Machine-learning estimates, not calculations

* AlTi4N3(0001) [P63/mmc]/SiO2(10-10) [P3221]: ML-predicted r2SCAN+rVV10 (remark: this method failed a lab check: work of separation) interfacial work of separation 3.76 J/m^2
* LaZn(100) [Pm-3m]/W2B(211) [I4/mcm]: ML-predicted r2SCAN+rVV10 interfacial work of separation 3.64 J/m^2
* P-6m2 MoP(10-11) on Pm-3n Cr3Si(110): ML-predicted r2SCAN+rVV10 interfacial work of separation 5.17 J/m^2
* InAs(110) [F-43m]/RbGeI3(110) [Pm-3m]: ML-predicted r2SCAN+rVV10 interfacial work of separation 0.25 J/m^2
* Ir(001) coating on C40-type VSi2(11−21): ML-predicted r2SCAN+rVV10 (remark: this method has passed no lab check, and failed one on pairs that react) interfacial work of separation 5.13 J/m^2
* Cu3Al(021) [Pmmn]/Cu2CdSiSe4(010) [Pmn21]: ML-predicted r2SCAN+rVV10 (remark: this method failed a lab check: work of separation) interfacial work of separation 1.03 J/m^2
* ScAlN2(110) [Pmc21] [wurtzite (10-10)]/Ba3P14(010) [P21/c]: ML-predicted r2SCAN+rVV10 interfacial work of separation 0.85 J/m^2
* P-6m2 MoP(10-10) on P63/mmc YCuO2(10-10): ML-predicted r2SCAN+rVV10 (remark: this method failed a lab check: work of separation) interfacial work of separation 0.93 J/m^2